Surrogate-model predictions

crystal; theory; remark; ideal work of separation [J/m^2]
P63/mmc NiAs(10-10) on P21/c HfO2(10-1); ML-predicted r2SCAN+rVV10; this method failed a lab check: work of separation; 0.59
P-6m2 MoC(10-10) on P-3m1 Sc2C(0001); ML-predicted r2SCAN+rVV10; -; 4.91
I4/mmm In(101) on I-42d CuGaTe2(103); ML-predicted r2SCAN+rVV10; this method failed a lab check: work of separation; 0.83
Sc(0001) on top of AlF3(01−12); ML-predicted r2SCAN+rVV10; this method failed a lab check: a work of adhesion's change between two substrates; 1.39
film of Mg(0001) (P6_3/mmc) on Rb2Te(111) (Fm-3m); ML-predicted r2SCAN+rVV10; this method failed a lab check: work of separation; 0.31
film of LaSF(001) (P4/nmm) on CaZrO3(010) (Pnma); ML-predicted r2SCAN+rVV10; -; 1.18
film of Bi2O2Te(103) (I4/mmm) on Bi2O2Se(103) (I4/mmm); ML-predicted r2SCAN+rVV10; -; 1.28
film of SrHg(100) (Pm-3m) on NbN(100) (Fm-3m); ML-predicted r2SCAN+rVV10; -; 1.25
film of MgB2(10-11) (P6/mmm) on WSi2(110) (I4/mmm); ML-predicted r2SCAN+rVV10; -; 2.97
film of Ni(111) (Fm-3m) on AuZn(111) (Pm-3m); ML-predicted r2SCAN+rVV10; -; 3.06
film of Y3Ge4(001) (Cmcm) on NbIr(100) (P4/mmm); ML-predicted r2SCAN+rVV10; -; 3.79
film of NbIr3(100) (Pm-3m) on TaSe3(001) (P2_1/m); ML-predicted r2SCAN+rVV10; -; 2.59
Fd-3m MgCu2(110) on Fm-3m Al(110); ML-predicted r2SCAN+rVV10; -; 3.14
film of ThNi2(0001) (P6/mmm) on CoGe(110) (C2/m); ML-predicted r2SCAN+rVV10; -; 3.9
Pt(001) on Ga-ended Ti2GaC(0001) (211 MAX structure); ML-predicted r2SCAN+rVV10; this method has passed no lab check, and failed one on pairs that react; 4.88
film of RbBr(100) (Fm-3m) on ScAlCO(01-12) (R-3m); ML-predicted r2SCAN+rVV10; -; 0.32
film of Pd7Se2(10-1) (P2_1/c) on Zr3Si(100) (P4_2/n); ML-predicted r2SCAN+rVV10; -; 4.31
film of B(01-12) (R-3m) on K2SnCl6(100) (Fm-3m); ML-predicted r2SCAN+rVV10; -; 0.54
film of ScPdSb(110) (F-43m) on YNiBi(100) (F-43m); ML-predicted r2SCAN+rVV10; -; 1.83
film of LiO(11-20) (P6_3/mmc) on CuPN2(101) (I-42d); ML-predicted r2SCAN+rVV10; -; 1.41
film of ScPt3(110) (Pm-3m) on ZrTe3(10-1) (P2_1/m); ML-predicted r2SCAN+rVV10; -; 2.51
Pd(001) on ZnTiO3(10−14) (ilmenite structure); ML-predicted r2SCAN+rVV10; this method failed a lab check: a work of adhesion's change between two substrates; 1.24
film of K(110) (Im-3m) on Cu2SnTe3(010) (Imm2); ML-predicted r2SCAN+rVV10; -; 1.48
film of TiSi2(001) (Cmcm) on FeNi3(100) (Pm-3m); ML-predicted r2SCAN+rVV10; -; 4.58
film of TiO(201) (C2/m) on PtCoO2(01-12) (R-3m); ML-predicted r2SCAN+rVV10; -; 3
film of NiSi(111) (Pnma) on ScB2(11-20) (P6/mmm); ML-predicted r2SCAN+rVV10; -; 3.88
P4/mmm TiAlN2(110) [rock salt (100)] on I4/mmm XeF2(101); ML-predicted r2SCAN+rVV10; this method failed a lab check: work of separation; 3.87
R-3m CuAlO2(01-12) on P42/nmc HfO2(001); ML-predicted r2SCAN+rVV10; -; 0.96
film of FeAl6(111) (Cmcm) on Si2CN4(100) (Aea2); ML-predicted r2SCAN+rVV10; this method failed a lab check: work of separation; 1.52
film of W(110) (Pm-3n) on La2BiO2(101) (I4/mmm); ML-predicted r2SCAN+rVV10; -; 2.69
I4/mmm Y2BiO2(001) on I4/mmm La2BiO2(101); ML-predicted r2SCAN+rVV10; -; 1.99
film of CaMg2Bi2(0001) (P-3m1) on InSb(111)B (F-43m); ML-predicted r2SCAN+rVV10; -; 1